# Neural-network predictions for known or invented materials

According to ML-r2SCAN+rVV10, the (111) surface of NaPTe3 (P42/mnm) has an ionization energy of 5.04 eV. At the ML-r2SCAN+rVV10 level, the (100) surface plane of Sb2SSe2 (Pnma, no. 62) shows an ionization energy of 5.35 eV. According to ML-r²SCAN, the (100) surface of Ag2ZnSnSe2S2 (C2) has an ionization energy of 5.36 eV. At the ML-r²SCAN level, the (001) surface plane of CdPd2O4 (I41/amd, no. 141) shows an ionization energy of 5.28 eV. According to ML-r2SCAN+rVV10, the (001) surface plane of Cu2MgPbS4 (I-42m, no. 121) has an ionization energy of 5.31 eV. At the ML-r²SCAN level, the (0001) surface plane of Nd3Gd2YB6N12 (P6322, no. 182) (remark: 4f levels left out) shows an ionization energy of 3.58 eV. At the ML-r²SCAN level, the (110) surface of SrCdO2 (Fd-3m) shows an ionization energy of 3.94 eV. At the ML-r²SCAN level, the (010) surface plane of ordered Si0.25Ge0.75Ag2Se2.25S0.75 (P21/c, no. 14) shows an ionization energy of 5.63 eV.